{"compound": "tetragonal Pt3Zn(101) surface", "space_group": "No. 127", "method": "ML-RPBE", "DFT (RPBE) adsorption energy for H* [eV]": -0.37}
{"compound": "ScN2", "space_group": "C2/c", "system": "(10-1) surface", "method": "ML-RPBE", "DFT (RPBE) adsorption energy for H* [eV]": 0.22}
{"compound": "cubic Ca6PbO8(111) surface", "space_group": "No. 225", "method": "ML-RPBE", "DFT (RPBE) adsorption energy for H* [eV]": -1.55}
{"compound": "monoclinic Pd3Ag2As2(20-1) surface", "space_group": "No. 12", "method": "ML-RPBE", "DFT (RPBE) adsorption energy for H* [eV]": 0.16}
{"compound": "La2Au4Si3As", "space_group": "P4mm", "system": "(103) surface", "method": "an ML model of the study of adsorption in HSE06+D4 (starting from r2SCAN's structures)", "HSE06-D4 adsorption energy of HCOO [eV]": -2.78}
{"compound": "rhombohedral Ca4TiO6(01-18) surface", "space_group": "No. 167", "method": "ML-RPBE", "DFT (RPBE) adsorption energy for H* [eV]": 0.27}
{"compound": "AuZnIr", "space_group": "Fddd", "system": "(101) surface", "method": "ML-RPBE", "ΔE_ads(OOH) at the RPBE level [eV]": 3.68}
{"compound": "cubic TmAl2In(110) surface", "space_group": "No. 225", "method": "ML-r2SCAN", "H adsorption energy (r2SCAN) [eV]": -0.46}
{"compound": "hexagonal La9Gd4Te3As3Ir4(0001) surface", "space_group": "No. 187", "method": "ML-RPBE", "ΔE_ads(OH) at the RPBE level [eV]": -2.03}
{"compound": "C20H15NS", "space_group": "P21", "system": "(001) surface", "method": "an ML model of the study of adsorption in HSE06 (starting from r2SCAN+rVV10's structures)", "E_ads(O) from HSE06 [eV]": 2.17}
{"compound": "hexagonal EuIn2Ti3(30-31) surface", "space_group": "No. 191", "method": "ML-RPBE", "DFT (RPBE) adsorption energy for H* [eV]": -0.88}
{"compound": "monoclinic AgTaMoS4(001) surface", "space_group": "No. 10", "method": "ML-r2SCAN", "N adsorption energy (r2SCAN) [eV]": 1.97}